| formula | space group | functional | smallest principal plasma frequency [eV] |
|---|---|---|---|
| Ca₂Pd₄SeSn₃ | P4̄m2 | ML-DFT-r2SCAN | 2.92 |
| La₄Zn₇In₆Sn₅Ir₂ | P2₁/m | ML-DFT-r2SCAN | 1.83 |
| Sr₃La₈Y₄Te₁₀Se₅ | C2/m | ML-DFT-r2SCAN | 1.96 |
| Sc₂YGa₃ | P3m1 | ML-DFT-r2SCAN | 2.12 |
| Ba2RhPt | R3m | ML-DFT-r2SCAN | 1.51 |
| Hf5GaSi8SbPt3 | P63/mcm | ML-DFT-r2SCAN | 2.20 |
| Pd2BiSb | P-6m2 | ML-r2SCAN+rVV10 | 6.03 |
| NiAuPt₄ | P4/mmm | ML-DFT-r2SCAN | 5.53 |
| Dy3RhSn3 | C2/m | ML-DFT-r2SCAN | 1.96 |
| Zr₂RhGa | P4/mmm | ML-DFT-r2SCAN | 3.75 |
| Y₃Be₂Ge₄ | Pmm2 | ML-DFT-r2SCAN | 2.91 |
| LaCu₂Zn₂ | I4/mmm | ML-DFT-r2SCAN | 4.82 |